Formula  Symmetry  System  Theory  Ionization potential [eV]
Zn<sub>2</sub>Mn<sub>3</sub>O<sub>8</sub>  C2/m  (100) slab, from the bulk band edges  ML-hybrid DFT (HSE06)  7.3
MgGeSb2  I-42d  (001) surface, from the bulk band edges  ML-hybrid DFT (HSE06)  5.0
Mg2HfO4  Cmmm  (010) surface, from the bulk band edges  ML-DFT (r2SCAN)  7.0
BiVO4  Cmcm  (011) surface, from the bulk band edges  ML-DFT (r2SCAN)  7.1
Ca<sub>3</sub>Nb<sub>2</sub>O<sub>8</sub>  C2/m  (111) slab, from the bulk band edges  ML-DFT (r2SCAN)  6.8
Li2CoSnS4  Pc  (010) surface, from the bulk band edges  ML-hybrid DFT (HSE06)  6.7
Al<sub>38</sub>VN<sub>39</sub>  Cm  (31-1) slab, from the bulk band edges  ML-r2SCAN+rVV10  4.5
Sc<sub>4</sub>Zr<sub>3</sub>O<sub>12</sub>  P-1  (1-20) slab, from the bulk band edges  ML-hybrid DFT (HSE06)  7.6
SnCrO<sub>4</sub>  Cmcm  (110) slab, from the bulk band edges  ML-hybrid DFT (HSE06)  9.0
Rb<sub>2</sub>Ga<sub>2</sub>O(BO<sub>3</sub>)<sub>2</sub>  P2<sub>1</sub>/c  (010) slab, from the bulk band edges  ML-hybrid DFT (HSE06)  7.4
MgHgBi<sub>6</sub>Te<sub>3</sub>Se<sub>20</sub>  R-3m  (20-25) slab, from the bulk band edges  ML-DFT (r2SCAN)  5.4
Cu5AlO4  R3m  (10-11) surface, from the bulk band edges  ML-r2SCAN+U  5.2
Cs<sub>3</sub>BiS<sub>3</sub>  P2<sub>1</sub>3  (100) slab, from the bulk band edges  ML-r2SCAN+rVV10  3.9
CaScSi3O8(OH)  P-1  (010) surface, from the bulk band edges  ML-hybrid DFT (HSE06)  8.5
Ir<sub>2</sub>ZrSi  Fm-3m  (100) slab, from the bulk band edges  ML-DFT (r2SCAN)  4.3
BaGe(PO<sub>4</sub>)<sub>2</sub>  C2/m  (100) slab, from the bulk band edges  ML-DFT (r2SCAN)  9.4